Machine-learning estimates, not calculations

orthorhombic AlO2H(100)/orthorhombic CaBr2(010) interface
functional: ML-r2SCAN+rVV10
work of separation (WoS): 0.48 J/m^2

hexagonal Nb3Se4(10-10)/cubic ScNiSb(110) interface
functional: ML-r2SCAN+rVV10
remark: this method failed a lab check: work of separation
work of separation (WoS): 1.28 J/m^2

tetragonal Hf2Ge(112)/MAX-phase V2GaC(0001) interface
functional: ML-r2SCAN+rVV10
work of separation (WoS): 4.11 J/m^2

CaF2(111)/Rh(111) interface
functional: ML-r2SCAN+rVV10
remark: this method failed a lab check: a work of adhesion's change between two substrates
interfacial cleavage energy: 0.56 J/m^2

α-Ga(001)/hexagonal ScB2(10-11) interface
functional: ML-r2SCAN+rVV10
work of separation (WoS): 2.27 J/m^2

hexagonal ScTe(10-11)/cubic TiIr3(100) interface
functional: ML-r2SCAN+rVV10
work of separation (WoS): 3.95 J/m^2

cubic HfRu(100)/orthorhombic Bi2S3(100) interface
functional: ML-r2SCAN+rVV10
remark: this method failed a lab check: work of separation
work of separation (WoS): 2.93 J/m^2

CsCl-type ThTe(110)/orthorhombic Bi2TeO6(010) interface
functional: ML-r2SCAN+rVV10
remark: this method failed a lab check: work of separation
work of separation (WoS): 4.58 J/m^2

Fm-3m SrO(100) on P42/mnm GeO2(100)
functional: ML-r2SCAN+rVV10
work of separation (WoS): 0.61 J/m^2

P-3m1 CaMg2Sb2(0001) on R-3m KHoS2(0001)
functional: ML-r2SCAN+rVV10
work of separation (WoS): 0.55 J/m^2

La(001) on NaTaO3(010) (orthorhombic perovskite structure)
functional: ML-r2SCAN+rVV10
remark: this method failed a lab check: a work of adhesion's change between two substrates
interfacial cleavage energy: 1.17 J/m^2

Cmcm ZrSi(010) on Pm-3m Rb3AuO(110)
functional: ML-r2SCAN+rVV10
remark: this method failed a lab check: work of separation
work of separation (WoS): 0.4 J/m^2

cubic ZrB12(111)/zircon-type TbVO4(110) interface
functional: ML-r2SCAN+rVV10
remark: this method failed a lab check: work of separation
work of separation (WoS): 1.54 J/m^2

orthorhombic Ca2SnO4(010)/orthorhombic AgCuS(010) interface
functional: ML-r2SCAN+rVV10
work of separation (WoS): 0.79 J/m^2

α-Ti3AlC2(0001)/cubic K2O(111) interface
functional: ML-r2SCAN+rVV10
remark: this method failed a lab check: work of separation
work of separation (WoS): 0.54 J/m^2

cubic MgPd(110)/orthorhombic ScSi(111) interface
functional: ML-r2SCAN+rVV10
work of separation (WoS): 2.31 J/m^2